Machine-learning estimates for materials that may not exist.

- orthorhombic lead(II) oxide (100)/orthorhombic platinum tetrafluoride (110) heterostructure: ML-r2SCAN+rVV10 with HSE06 band edges VBM of PbO relative to PtF4 1.30 eV
- tetragonal Rb2HgO2(101)/tetragonal copper(I) sulfide (102) heterostructure: ML-r2SCAN+rVV10 with HSE06 band edges VBM of Rb2HgO2 relative to Cu2S -0.92 eV